Estimated by a model fitted to DFT

surrogate r²SCAN+rVV10 predicts that P21/c TaON(111) on Ima2 Ba2In2O5(100) has a work of separation per unit area of 1.8 J m⁻².
surrogate r²SCAN+rVV10 predicts that Tl(0001) on top of V₂C(110) (remark: this method has passed no lab check, and failed one on pairs that react) has an interface separation energy of 2 J m⁻².
surrogate r²SCAN+rVV10 predicts that the TmTl(110)/trigonal SiO₂(101̄0) interface (remark: this method failed a lab check: work of separation) has a work of separation per unit area of 3 J m⁻².
surrogate r²SCAN+rVV10 gives La(111) on LiF(001) (rock salt structure) (remark: this method failed a lab check: a work of adhesion's change between two substrates) an interface separation energy of 0.3 J m⁻².
surrogate r²SCAN+rVV10 predicts that the cubic La(100)/GaP(100) interface (remark: this method failed a lab check: work of separation) has a work of separation per unit area of 3.7 J m⁻².
surrogate r²SCAN+rVV10 predicts that the RuGa₂(001)/GaAs(110) interface has a work of separation per unit area of 1.4 J m⁻².
surrogate r²SCAN+rVV10 predicts that the ScS(100)/ferroelectric orthorhombic HfO₂(100) interface (remark: this method failed a lab check: work of separation) has a work of separation per unit area of 1.7 J m⁻².
surrogate r²SCAN+rVV10 predicts that Pmmn Ag3Sn(100) on Pm-3m FeRh(100) has a work of separation per unit area of 2.7 J m⁻².
surrogate r²SCAN+rVV10 gives the B₁₃C₂(011̄2)/YCo₅(101̄0) interface a work of separation per unit area of 4.9 J m⁻².
surrogate r²SCAN+rVV10 gives Im-3m W(111) on Pm-3m VIr3(100) a work of separation per unit area of 5.7 J m⁻².
surrogate r²SCAN+rVV10 gives the TaC(100)/Cu₁₅Si₄(100) interface a work of separation per unit area of 2.4 J m⁻².
surrogate r²SCAN+rVV10 gives R-3c LaCuO3(01-12) on Fm-3m HgF2(100) (remark: this method failed a lab check: work of separation) a work of separation per unit area of 2.2 J m⁻².
surrogate r²SCAN+rVV10 gives Pm-3m ScAl3(111) on Fd-3m ZnGa2O4(111) (remark: this method failed a lab check: work of separation) a work of separation per unit area of 2.8 J m⁻².
surrogate r²SCAN+rVV10 gives the MoSi₂(110)/MgB₄(001) interface (remark: this method failed a lab check: work of separation) a work of separation per unit area of 2.9 J m⁻².
surrogate r²SCAN+rVV10 gives Fm-3m PbS(110) on Fm-3m NaI(100) a work of separation per unit area of 0.3 J m⁻².
surrogate r²SCAN+rVV10 predicts that Pnma Ir2Si(001) on P-3m1 Ho2O2Se(0001) (remark: this method failed a lab check: work of separation) has a work of separation per unit area of 1.5 J m⁻².
surrogate r²SCAN+rVV10 predicts that the Nb₂B₃(010)/hexagonal CdSe(101̄0) interface (remark: this method failed a lab check: work of separation) has a work of separation per unit area of 1.7 J m⁻².
surrogate r²SCAN+rVV10 predicts that Pnma SrZrO3(001) on Pm-3m TlBr(110) has a work of separation per unit area of 0.8 J m⁻².
surrogate r²SCAN+rVV10 predicts that the ZnCr₂O₄(100)/KNbO₃(100) interface has a work of separation per unit area of 1.3 J m⁻².
surrogate r²SCAN+rVV10 gives the BaAgSb(101̄0)/LaNbO₄(110) interface a work of separation per unit area of 0.8 J m⁻².
surrogate r²SCAN+rVV10 gives the PtIn₂(111)/NbB₂(0001) interface a work of separation per unit area of 3 J m⁻².
surrogate r²SCAN+rVV10 predicts that the LaPb₃(111)/Co₂AlSi₂(0001) interface has a work of separation per unit area of 1.7 J m⁻².
surrogate r²SCAN+rVV10 predicts that the cubic CsPbBr₃(110)/Li₂AgSb(110) interface has a work of separation per unit area of 0.7 J m⁻².
surrogate r²SCAN+rVV10 predicts that the Fe(110)/TiN(100) interface has a work of separation per unit area of 2.9 J m⁻².
surrogate r²SCAN+rVV10 gives the ThN(111)/Hf(0001) interface a work of separation per unit area of 3.5 J m⁻².
surrogate r²SCAN+rVV10 gives C2/c BiVO4(110) on C2/m ZnV2O6(001) a work of separation per unit area of 0.9 J m⁻².
surrogate r²SCAN+rVV10 gives the Ag₂SiS₃(001)/BaCl₂(100) interface a work of separation per unit area of 0.4 J m⁻².
surrogate r²SCAN+rVV10 gives the Y₂BiO₂(101)/NbIr(110) interface a work of separation per unit area of 2.5 J m⁻².
surrogate r²SCAN+rVV10 gives the PbClF(001)/ScF₃(100) interface a work of separation per unit area of 0.5 J m⁻².
surrogate r²SCAN+rVV10 predicts that Fm-3m K2Se(110) on R-3 MnTiO3(01-12) has a work of separation per unit area of 0.6 J m⁻².
surrogate r²SCAN+rVV10 predicts that the Ni(111)/TiGa₃(112) interface has a work of separation per unit area of 3.8 J m⁻².
surrogate r²SCAN+rVV10 gives the ScPt(111)/tetragonal YSi₂(103) interface a work of separation per unit area of 2.8 J m⁻².